Machine-learning estimates (not first-principles results).

When ML PtSe2 on a Td-MoTe2 electrode is calculated with ML-r2SCAN+rVV10 with HSE06 band edges (remark: this method failed a lab check), the n-type Schottky barrier is 0.81 eV.
We ran ML-r2SCAN+rVV10 with HSE06 band edges on the point defect Li_Mg in ordered Mg0.2Cd0.8Te (space group R3m, #160) (remark: further charges may be stable) and found that its trap level Et − Ev (0/-) is 0.08 eV.
When the (010) face of NaInSe2 (space group Pna2_1, #33) is calculated with ML-r²SCAN, the ionization energy is 5.90 eV.
When VTe3 (space group P21/m) is calculated with ML-r2SCAN+rVV10, the ħω_p is 2.49 eV.
We ran ML-r²SCAN on amorphous La20.5Te13.8Al3O62.8 (remark: a learned potential made the glass) and found that its static dielectric constant is 18.6.
When Pd and W on each other's sites in PdWO4 (space group Pnma) (charge: 0) is calculated with ML-r²SCAN, the defect formation energy E_form of a closely spaced antisite pair is 4.41 eV.
When In2Cu4SiSnHg2S6 (space group Cm, #8) is calculated with ML-HSE, the estimated E_gap is 0.98 eV.
When tetragonal RbAgO (110) on rhombohedral GeSb2Te4 (0001) is calculated with ML-r2SCAN+rVV10 (remark: this method failed a lab check), the interfacial work of separation is 0.26 J m⁻².
We ran ML-r2SCAN+rVV10 on GeMoSe5 (space group R3m) and found that its ħω_p is 1.23 eV.
When the tetragonal WO3 (001)/tetragonal Cu2ZnSnS4 (001) heterointerface, fit 3 is calculated with ML-r2SCAN+rVV10 with HSE06 band edges, the VBO (WO3 relative to Cu2ZnSnS4) is -1.72 eV.
We ran ML-r²SCAN on the (221) face of Sr2HfTaO6 (space group Fm-3m, #225) and found that its meta-GGA (r2SCAN) adsorption energy for *H is -1.09 eV.
When BiGaO3/PbSnO3 on KTaO3(001) is calculated with an ML model of a dielectric-dependent hybrid with spin–orbit coupling (remark: this method failed a lab check), the VBO (BiGaO3 relative to PbSnO3) is 0.33 eV.
We ran ML-r²SCAN on the (310) surface of Pd5PtCu6 (space group Cmmm) and found that its electron work function is 4.92 eV.
When amorphous Al29.2Ta7.7O63.1 is calculated with ML-r2SCAN+rVV10 (remark: a learned potential made the glass), the elastic modulus is 145 GPa.
We ran ML-r²SCAN on Mg3Ti2VInTe8 (space group P4/mmm, #123) and found that its estimated E_gap is 0.00 eV.
We ran ML-r²SCAN on DyCd3Co12P8 (space group Cm, #8) (remark: without LO-TO splitting) and found that its ω_max(Γ) is 459 cm⁻¹.